Task: estimate the ML-r2SCAN+rVV10 result for Y4Te7 in #111.
Answer: imaginary dielectric function ε2 (interband only) at 3 eV 10.5

Q: What does ML-r2SCAN with spin–orbit coupling give for Sr2GeO3 in Immm?
A: The spin-orbit-induced spin splitting in the conduction band is 0.0 meV.

Q: What does ML-r2SCAN+U shifted to the HSE06 gap give for CoCrO4 in Cmcm?
A: The Δn at 589 nm is 0.156.

Q: What does ML-r2SCAN+U give for Na6MnF8 in Fm-3m?
A: The elastic modulus is 72 GPa.

Q: What does ML-r²SCAN give for ordered Ge0.2Si0.8C in #186?
A: The k²_max (thickness-shear mode) is 0.0 %.

Task: estimate the ML-r²SCAN result for AlSiO2N in #29.
Answer: E_coh per atom 6.21 eV per atom

Task: estimate the ML-r2SCAN+U shifted to the HSE06 gap result for MnO(SO4) in #15.
Answer: refractive index in the long-wavelength limit 2.27

Q: What does ML-r²SCAN give for RuBi3 in #204?
A: The reflectance at 650 nm is 55.1 %.

Q: What does ML-r²SCAN give for NaThCoH6 in #216?
A: The estimated lowest direct bandgap is 0.99 eV.

Task: estimate the ML-r²SCAN result for ordered K0.2Na0.8Cl in #166.
Answer: minimum lattice thermal conductivity 0.665 W/m·K

Q: What does ML-r2SCANh give for Cu3TaSi2B12 in #131?
A: The cell volume per atom is 8.98 A^3/atom.

Task: estimate the ML-r2SCAN+rVV10 result for AgPS2 in #6.
Answer: arithmetic mean of the phonon frequencies 209 cm⁻¹

Q: What does ML-r2SCAN+U+rVV10 give for CeNiI6 in P-31m?
A: The highest spin moment in any atom-centred sphere is 1.62 μB.

Task: estimate the ML-r²SCAN result for La2ScSbO7 in #56.
Answer: hole polaron binding energy 252 meV

Q: What does ML-rev-vdW-DF2 give for Cu2TlTe3 in P4/mmm?
A: The DOS at EF is 0.480 per eV per atom.

Q: What does ML-r²SCAN give for BaRhGa4 in #63?
A: The imaginary dielectric function ε2 (interband only) at 0.75 eV is 63.